C2/m TaSb2(001) on Imma Zn2SnO4(001) [spinel (100)] | ML-r2SCAN+rVV10 with HSE06 band edges (remark: this method failed a lab check) | Schottky barrier to the conduction band: -0.18 eV
rhenium(101̄0)/CdZnTe₂(112) [zincblende (110)] Schottky contact | ML-r2SCAN+rVV10 with HSE06 band edges (remark: this method failed a lab check) | Schottky barrier to the conduction band: 0.43 eV
titanium disilicide (001) (Fddd)/zinc antimonate (100) Schottky contact | ML-r2SCAN+rVV10 with HSE06 band edges (remark: this method failed a lab check) | Schottky barrier to the conduction band: -0.50 eV
R-3m PtTe(0001) on C2/c MgGeO3(110) | ML-r2SCAN+rVV10 with HSE06 band edges (remark: this method failed a lab check) | Schottky barrier to the conduction band: 1.28 eV
nickel(111)/lanthanum zirconate (110) Schottky contact | ML-r2SCAN+rVV10 with HSE06 band edges (remark: this method failed a lab check) | Schottky barrier to the conduction band: 2.18 eV
cobalt monosilicide (100)/LiTa₃O₈(010) Schottky contact | ML-r2SCAN+rVV10 with HSE06 band edges (remark: this method failed a lab check) | Schottky barrier to the conduction band: 0.75 eV
Pm-3m YZn(100) on F-43m InAs(110), fit 2 | ML-r2SCAN+rVV10 with HSE06 band edges (remark: this method failed a lab check) | Schottky barrier to the conduction band: -0.41 eV
Nb₃Si₂(100)/aluminum nitride (112̄0) Schottky contact | ML-r2SCAN+rVV10 with HSE06 band edges (remark: this method failed a lab check) | Schottky barrier to the conduction band: 2.50 eV
PrMg(111)/aluminum antimonide (110) Schottky contact | ML-r2SCAN+rVV10 with HSE06 band edges (remark: this method failed a lab check; 4f levels left out) | Schottky barrier to the conduction band: 0.84 eV
Ag₃Sn(100)/lanthanum fluorosulfide (001) Schottky contact | ML-r2SCAN+rVV10 with HSE06 band edges (remark: this method failed a lab check) | Schottky barrier to the conduction band: -0.09 eV
niobium arsenide (001)/LaAsSe(100) (Pnma) Schottky contact | ML-r2SCAN+rVV10 with HSE06 band edges (remark: this method failed a lab check) | Schottky barrier to the conduction band: -0.03 eV
HfW₂(111)/Ca₃GeO(121) Schottky contact | ML-r2SCAN+rVV10 with HSE06 band edges (remark: this method failed a lab check) | Schottky barrier to the conduction band: 0.70 eV